Surrogate-model predictions

Within ML-r2SCAN+rVV10, a hexagonal molybdenum mononitride (10-10)/tetragonal Ba2Nb5O9(001) junction is found to have an interfacial work of separation of 2.07 J/m2. a fcc copper(100)/rock-salt indium monotelluride (100) junction was studied in ML-r2SCAN+rVV10, where its interfacial work of separation equals 1.49 J/m2. a cubic bismuth stannate (110)/antiperovskite Na3OCl(110) junction was studied in ML-r2SCAN+rVV10, where its interfacial work of separation equals 1.07 J/m2. a tetragonal TiGa3(112)/tetragonal Rb2HgO2(110) junction was studied in ML-r2SCAN+rVV10 (remark: this method failed a lab check: work of separation), where its interfacial work of separation equals 1.14 J/m2. Within ML-r2SCAN+rVV10, a β-Ta2N(10-10)/CaCu5-type YCo5(10-10) junction is found to have an interfacial work of separation of 4.39 J/m2. Within ML-r2SCAN+rVV10, a trigonal Zr5Te6(11-20)/tetragonal molybdenum dioxide (001) junction is found to have an interfacial work of separation of 2.25 J/m2. Within ML-r2SCAN+rVV10, a cubic scandium monosulfide (100)/orthorhombic strontium zinc oxide (100) junction (remark: this method failed a lab check: work of separation) is found to have an interfacial work of separation of 0.81 J/m2. a CrB-type tantalum monoboride (001)/tetragonal Zr5Te4(110) junction was studied in ML-r2SCAN+rVV10, where its interfacial work of separation equals 2.09 J/m2. Within ML-r2SCAN+rVV10, a cubic iridium(100)/tetragonal CuAu(001) junction is found to have an interfacial work of separation of 4.68 J/m2. Within ML-r2SCAN+rVV10, a cubic silicon(111)/trigonal zirconium disulfide (0001) junction is found to have an interfacial work of separation of 1.35 J/m2. Within ML-r2SCAN+rVV10, Pnma NiSi(001) on P63/mmc Tm(10-11) is found to have an interfacial work of separation of 3.75 J/m2. Within ML-r2SCAN+rVV10, I-42d MgSiAs2(110) on I4/mmm CaO2(001) is found to have an interfacial work of separation of 2.24 J/m2.